Machine-learning estimates, not calculations

- 4H-SiC [P6$_3$mc, No. 186], Se-C pair ($\mathrm{Se_{Si}}$–$\mathrm{C_{i}}$): ML-predicted HSE (remark: shallow levels aren't counted) (2+/+) thermodynamic transition level above the valence band edge 0.65 eV
- HfO2 [Pca21], Ca on Hf's site next to N on O's site: ML-HSE (remark: shallow levels aren't counted) (2-/3-) thermodynamic transition level above the valence band edge 2.55 eV
- beta-Ga$_2$O$_3$ [C2/m, No. 12], vacancy-Be pair ($\mathrm{V_{Ga}}$–$\mathrm{Be_{i}}$): ML-estimated HSE association energy (neutral pair from neutral constituents, energy cost of separating the pair) 8.58 eV
- diamond cubic Si, Mn-Na pair ($\mathrm{Mn_{Si}}$–$\mathrm{Na_{i}}$): ML-predicted HSE (remark: shallow levels aren't counted) (2+/+) thermodynamic transition level above the valence band edge 0.05 eV
- corundum Al$_2$O$_3$ [R-3c, No. 167], O-vacancy-assisted migration of O-site Br, 3+ charge state: ML-estimated HSE migration barrier 2.43 eV
- c-BN, Cl-Zr pair (ClN–ZrB): estimated HSE (remark: shallow levels aren't counted) (0/-) thermodynamic transition level above the valence band edge 5.43 eV
- tetragonal SnO [P4/nmm, No. 129], migration of the Pt interstitial, 1+ charge state: ML-predicted r²SCAN migration barrier 0.87 eV
- baddeleyite (ZrO$_2$), Mg-Li pair ($\mathrm{Mg_{Zr}}$–$\mathrm{Li_{i}}$): ML-estimated HSE (remark: shallow levels aren't counted) (+/-) thermodynamic transition level above the valence band edge 1.08 eV
- wurtzite BeO, Zn-Be pair ($\mathrm{Zn_{Be}}$–$\mathrm{Be_{i}}$): ML-estimated HSE (remark: shallow levels aren't counted) (2-/4-) thermodynamic transition level above the valence band edge 9.45 eV
- ordered Hf$_{0.5}$Zr$_{0.5}$O$_2$ [Pc, No. 7], Li-Ti pair (LiZr–TiZr), alloy in an ordered configuration: ML-estimated HSE association energy (($\mathrm{Li_{Zr}}$-$\mathrm{Ti_{Zr}}$)$^{0}$ formed from $\mathrm{Li_{Zr}}^{0}$ + $\mathrm{Ti_{Zr}}^{0}$, energy cost of separating the pair) 0.34 eV
- ZB GaAs, Na-Se pair (NaGa–SeAs): estimated HSE (remark: shallow levels aren't counted) (0/-) thermodynamic transition level above the valence band edge 0.07 eV
- zincblende Si$_{0.5}$Ge$_{0.5}$ [F-43m, No. 216], Ag-Sb pair (AgSi–SbSi), alloy in an ordered configuration: surrogate HSE (remark: shallow levels aren't counted) (+/0) thermodynamic transition level above the valence band edge 0.18 eV
- 2H-AlN, Be-Cl pair ($\mathrm{Be_{Al}}$–$\mathrm{Cl_{i}}$): ML-estimated HSE (remark: shallow levels aren't counted) (-/2-) thermodynamic transition level below the conduction band edge 1.48 eV
- Ir [Fm-3m], Ge migration by the vacancy mechanism, fcc, on Ir's site, paired with a vacancy of Ir: estimated r²SCAN migration barrier 2.11 eV
- wurtzite GaN [P63mc], Cd on Ga's site next to Cu on Ga's site: ML-predicted HSE (remark: shallow levels aren't counted) (2-/3-) thermodynamic transition level above the valence band edge 2.39 eV
- wurtzite ZnO [P6$_3$mc, No. 186], Ag-C pair (AgZn–CZn): surrogate HSE (remark: shallow levels aren't counted) (2+/+) thermodynamic transition level above the valence band edge 0.43 eV
- cubic BAs [F-43m], As on B's site next to Hf on B's site: estimated HSE association energy (Fermi energy at mid-gap, energy cost of separating the pair) -0.17 eV